These calculated values have been blurred a little, so none is exact

monoclinic hafnia, Sc_Hf-Al_Hf associate
functional: approximate HSE06 hybrid DFT
binding energy (positive if they attract) (Al_Hf(-1) + Sc_Hf(-1) → Al_Hf–Sc_Hf(-2)): -0.09 eV